The numbers that follow are not calculations or measurements: all are machine-learned estimates of what the specified method would give. Some random noise has been added.

For WSi2 (001) (molybdenum disilicide structure) covered first with 2.2 atoms/nm² of Mg and then with Ag (001) (remark: not checked against measurements), the work of separation (relaxed separated slabs minus the joined interface, per unit area, with the impurity on its preferred side) at the surrogate DFT-r2SCAN level of theory is about 1.6 J/m2.
Checked the surrogate r2SCAN+rVV10 separation energy per unit area (after relaxation, impurity kept on the side that minimizes the energy) for Rh (111) on BeAl2O4 (100) (olivine structure) with an amount of H equivalent to 1/4 ML where the two meet (remark: this method failed a lab check: a work of adhesion's change between two substrates) and got 1.4 J/m2.
Surrogate r2SCAN+rVV10 film-substrate work of separation (including relaxation, with the impurity remaining on the surface where it is more stable) for a layer of Nb (110) on a substrate of YB-terminated YB2 (11-21) (aluminium diboride structure) with 6.3e14 C atoms per square centimetre sandwiched between them (remark: this method has passed no lab check, and failed one on pairs that react): about 3.5 J/m2.
Using surrogate r2SCAN+rVV10, we find that the relaxed work of separation (impurity left on the energetically preferred surface) for the interface between Ni (111) and SnO2 (100) (rutile structure) containing 0.67 ML of Mg (remark: this method failed a lab check: a work of adhesion's change between two substrates) is 2.62 J/m2.
When the Tl (0001)/TaN-terminated Ta2N (11-21) (ε-Fe2N structure) junction incorporating B at an areal density of 9.8 nm^-2 (remark: this method has passed no lab check, and failed one on pairs that react) is treated with surrogate r2SCAN+rVV10, the relaxed separation work is 1.8 J/m2.
Note that the surrogate r2SCAN+rVV10 relaxed work of separation (cost per unit area of detaching the film, with the impurity on the more favourable face) for Nb (110) on Ta2C (0001) (anti-CdI2 structure) with an amount of C equivalent to 1/4 ML trapped beneath the film (remark: this method has passed no lab check, and failed one on pairs that react) is 5.6 J/m2.
The surrogate r2SCAN+rVV10 prediction for the relaxed separation energy per unit area of a film of Pd (001) on W-terminated W2B (001) (CuAl2 structure) with 8.1 atoms of H per square nanometre at the interface (remark: this method has passed no lab check, and failed one on pairs that react) is 4.5 J/m2.
According to surrogate DFT-r2SCAN, the work of separation (relaxed, with the impurity staying on whichever surface gives the lower energy) for the Bi (0001)/ZrSiO4 (101) (zircon structure) stack with 4.1 atoms/nm² of C between the layers (remark: not checked against measurements) equals 0.4 J/m2.
